Estimated by a model fitted to DFT

| crystal | method | remark | result |
|---|---|---|---|
| P63/mmc Ti2GaN(0001) on Fd-3m MgSc2S4(100) | surrogate r²SCAN+rVV10 | this method failed a lab check: work of separation | work of separation per unit area 2.3 J/m2 |
| film of hexagonal Hf5Ge3(0001) on cubic GaAs(111)A | surrogate r²SCAN+rVV10 | this method failed a lab check: work of separation | work of separation per unit area 2.7 J/m2 |
| film of cubic BaMoO3(100) on antifluorite K2Te(110) | surrogate r²SCAN+rVV10 | this method failed a lab check: work of separation | work of separation per unit area 0.7 J/m2 |
| film of cubic TiIr3(111) on cubic LaMg2(111) | surrogate r²SCAN+rVV10 | - | work of separation per unit area 3.4 J/m2 |
| film of orthorhombic YF3(101) on rhombohedral Bi2Te3(0001) | surrogate r²SCAN+rVV10 | - | work of separation per unit area 0.2 J/m2 |
| P4/nmm CaHBr(001) on Cmc21 Y3GaO6(110) | surrogate r²SCAN+rVV10 | - | work of separation per unit area 0.3 J/m2 |
| film of cubic TiN(100) on β-Mg2V2O7(010) | surrogate r²SCAN+rVV10 | this method failed a lab check: work of separation | work of separation per unit area 1.3 J/m2 |
| film of α-BaCu2S2(100) on cubic CdF2(110) | surrogate r²SCAN+rVV10 | - | work of separation per unit area 1.5 J/m2 |
| Pm-3m MgAu(100) on Pbam Ru5Si3(010) | surrogate r²SCAN+rVV10 | - | work of separation per unit area 2.8 J/m2 |
| film of orthorhombic Ti3B4(001) on cubic Yb(110) | surrogate r²SCAN+rVV10 | - | work of separation per unit area 1.6 J/m2 |
| film of tetragonal TaO2(101) on orthorhombic Cu3Sn(100) | surrogate r²SCAN+rVV10 | - | work of separation per unit area 1.9 J/m2 |
| film of CrB-type TaB(111) on tetragonal CoGa3(100) | surrogate r²SCAN+rVV10 | - | work of separation per unit area 3.3 J/m2 |
| film of tetragonal TiAl(101) on orthorhombic Ta3N5(001) | surrogate r²SCAN+rVV10 | this method failed a lab check: work of separation | work of separation per unit area 3.1 J/m2 |
| film of tetragonal NbPd3(001) on orthorhombic SrBi2Ta2O9(100) | surrogate r²SCAN+rVV10 | this method failed a lab check: work of separation | work of separation per unit area 3.2 J/m2 |
| CuPd(110) deposited on rock salt-structured NaF(001) | surrogate r²SCAN+rVV10 | this method failed a lab check: a work of adhesion's change between two substrates | interface separation energy 0.5 J/m2 |
| film of orthorhombic SrSnO3(010) on hexagonal CuScO2(11-22) | surrogate r²SCAN+rVV10 | - | work of separation per unit area 2.2 J/m2 |